Machine-learning estimates, not calculations

[surrogate HSE06] CuAu-I ordered In₀.₅Ga₀.₅As, phosphorus–vacancy defect pair (P_Ga–Vac_Ga), an ordered alloy (remark: shallow levels aren't counted): (0/-) acceptor level above the valence band = 0.29 eV
[estimated r²SCAN] InP (space group F4̄3m), ruthenium interstitial migration, zinc-blende, charge state +1: migration barrier = 0.84 eV
[ML-estimated HSE06] bixbyite In₂O₃, barium–scandium defect pair (Ba_In–Sc_In): association energy (> 0 is attractive) for E_F at the CBM = 0.13 eV
[estimated HSE06] c-BN, beryllium–copper defect pair (Be_B–Cuᵢ): association energy (> 0 is attractive) for (Be_B-Cuᵢ)²⁻ formed from Be_B⁻ + Cuᵢ⁻ = -0.04 eV